Estimates, from a fitted model

# ML-estimated ionization energy [eV]
CeGe3N5: 5.06
HgEr2S2Br4: 7.32
TiLiRb2F6: 4.03
KCl0.8O0.2: 5.56
CsSbAs2Se5: 5.11
CH6NSnF3: 7.38
BiAg3S3 [No. 19]: 5.40
Cu2C3O4F5SeH: 7.07